formula  space group  system  method  remark  result
ZrAgP  Pnma  -  ML-r2SCAN  -  Drude plasma frequency 2.04 eV
LiGa6Ge  #44  -  ML-r2SCAN+rVV10  -  G 36.0 GPa
R-3m KLaO2(0001) on P-3m1 Sm2O2S(0001)  -  -  ML-r2SCAN+rVV10 with HSE06 band edges  4f levels left out  valence-band edge of KLaO2 above that of Sm2O2S 2.97 eV
LaWSbO6  C2/m  Sb and W on each other's sites, charge: 0  ML-r2SCAN  -  defect formation energy E_form of a closely spaced antisite pair 2.23 eV
bilayer CrO2F2  -  -  ML-r2SCAN+rVV10  this method failed a lab check  energy per unit area required to separate the layers 0.248 J m-2
BaYCuTe3  #63  vacant Te site (Va_Te)  ML-DD-RSH-CAM  further charges may be stable  (0/+) CTL above the VBM 1.00 eV
FeIn12  #204  In_i migration, path: the easiest  ML-r2SCAN on a learned potential's paths  -  E_mig 0.28 eV
amorphous Ge–Si–B–O (15 at.% Ge, 15 at.% Si, 4.1 at.% B and 66 at.% O)  -  -  ML-r2SCAN with HSE06's shift  a learned potential made the glass; this method failed a lab check  estimated Tauc gap 5.72 eV
CrGe5Bi2Ru4Pt  #4  -  ML-r2SCAN  -  Drude plasma frequency 1.88 eV
Ca2Mg6Hg4Po3Te9  P-1  -  ML-r2SCAN+rVV10  -  effective mass of electrons 0.173 m_e
Ta2Ni in contact with CdTe(001)  -  -  ML-r2SCAN  -  energy per unit interface area 0.94 J m-2
In3TaTe  #156  -  ML-HSE06  -  estimated energy band gap 0.00 eV
1L WS2/TiN(100)  -  -  ML-r2SCAN+rVV10 with HSE06 band edges  this method failed a lab check  Schottky barrier to the conduction band 0.12 eV
TlAg2IrCl6  #148  -  ML-r2SCAN+rVV10  -  hole effective mass m_p* 2.59 m_e
Sr2BiSnS5(100)  #36  -  ML-r2SCAN  -  hydrogen adsorption energy calculated with the r²SCAN functional -0.21 eV
SmY3S4(111)  #223  -  ML-r2SCAN  -  work function φ 3.31 eV
CaLaGa2Te4  #10  -  ML-r2SCAN+rVV10  -  bulk modulus B_0 38.7 GPa
Ba4Sc3Zn8Cu6  I4/mmm  -  an ML model of the bands' velocities (r2SCAN, with PBEsol's spin-orbit correction)  -  intraband plasma energy at the r2SCAN level 2.82 eV
AgBiOF2  Cmcm  (010) surface  ML-r2SCAN+rVV10  -  surface energy γ 0.57 J m-2
AgAlTe2  #72  Te antisite on the Al site (Te_Al)  ML-r2SCAN+rVV10 with HSE06 band edges  further charges may be stable  acceptor ionization energy (−/0) 0.72 eV
Ca3Ga4O9  Imm2  (010) surface, from the bulk band edges  ML-r2SCAN  -  E_vac − E_VBM 6.92 eV
TiMo4Tc  #12  -  ML-r2SCAN  -  G 116 GPa
ordered Al0.5Ga0.5P  #160  vacant Ga site (Va_Ga)  ML-r2SCAN with HSE06 band edges  further charges may be stable  (0/+) CTL above the VBM 0.78 eV
Ge3Sb2As4  C2/m  As and Ge on each other's sites, charge: 0  ML-r2SCAN  -  defect formation energy E_form of a closely spaced antisite pair 0.17 eV